Note: every value here is a machine-learned estimate of the named method's result; none was calculated or measured. Some random noise has been added.

ML-r2SCAN puts the best-site segregation energy for ZrSi (FeB type) on Si(110) with substitutional P at the interface (remark: an idealized interface) at -0.9 eV.
According to ML-r2SCAN, the dopant segregation energy (positive if the dopant prefers the semiconductor interior to every interface site) for Sb occupying one Si site at the interface of Si(001) with an overlayer of amorphous Mg0.8Al0.2O1.1 (remark: an idealized interface; a learned potential made the glass) equals about 0.2 eV.
Turning to the Zr interstitial in the interfacial region of amorphous HfSiO4/Si(001) (remark: an idealized interface; a learned potential made the glass), the ML-r2SCAN segregation energy per atom (most stable interface position minus a position inside the semiconductor) amounts to 0.61 eV.
The segregation energy per atom (most stable interface position minus a position inside the semiconductor) obtained with ML-r2SCAN for a single Na interstitial at the junction of WB and Si(110) (remark: an idealized interface) is -2.2 eV.
The ML-r2SCAN number for the segregation energy per dopant atom of Zn (hcp) on Si(001) with N on a host lattice site at the interface (remark: an idealized interface) is -1.8 eV.
For the Mo_i defect at the junction of Ir2Si (Co2Si type) and Ge(001) (remark: an idealized interface), the ML-r2SCAN segregation energy (minimum dopant energy over interface sites minus its energy within the semiconductor) is about -2.93 eV.
The predicted minimum segregation energy (interface minus semiconductor interior, at the most favourable site) for C substituting for Si where Tl meets Si(001) (remark: an idealized interface), using ML-r2SCAN, is -0.4 eV.
ML-r2SCAN | an extra Ru atom between lattice sites located at the Si(110)/PdSn4 boundary (remark: an idealized interface) | interfacial segregation energy | -1.4 eV
This section concerns vanadium at an interstitial site at the Al/SiGe(110) interface (remark: an idealized interface), whose segregation energy (energy change on moving the dopant from inside the semiconductor to its most stable interface site) in ML-r2SCAN is -2.76 eV.
For a system consisting of C at a site normally held by Si at the interface that Si(001) forms with ZrNi2Si2 (remark: an idealized interface), the ML-r2SCAN dopant segregation energy (best interface site relative to the semiconductor interior, negative if the interface is preferred) is about -0.3 eV.
This section concerns a single Mg atom replacing Ge at the buried interface of Mo3Si-covered Ge(001) (remark: an idealized interface), whose segregation energy (energy change on moving the dopant from inside the semiconductor to its most stable interface site) in ML-r2SCAN is -1.85 eV.
The segregation energy (best interface site versus semiconductor bulk, negative values favour pile-up) for one As atom in place of a host Si atom at the interface between Yb and Si(111) (remark: an idealized interface), according to ML-r2SCAN, is about -1.00 eV.
Note that the ML-r2SCAN bulk-to-interface transfer energy (dopant energy at the best interface site minus that in the semiconductor) for the Al-on-Si substitution in the interfacial region of Er3Si5/Si(110) (remark: an idealized interface) is -1.0 eV.
For one Ni atom in an interstitial position at the interface of Cu on SiGe(110) (remark: an idealized interface), ML-r2SCAN gives the minimum segregation energy (interface minus semiconductor interior, at the most favourable site) as -1.3 eV.
ML-r2SCAN segregation energy (minimum dopant energy over interface sites minus its energy within the semiconductor) for Mg on a host lattice site placed at the Nb (bcc)-on-Ge(001) interface (remark: an idealized interface): -1.98 eV.
